Surrogate-model predictions

crystal	theory	remark	work of separation [J/m2]
I-4 Ni3P(100) on F-43m NbFeSb(110)	estimated r2SCAN+rVV10	this method failed a lab check: work of separation	3.17
Rb2S3(010) (Cmc2_1)/SrN2O6(100) (Pa-3) junction	estimated r2SCAN+rVV10	-	0.5